monoclinic Ir3In4Sr8N4 (space group P2/m, no. 10) by ML-r²SCAN+rVV10 → bulk modulus 50 GPa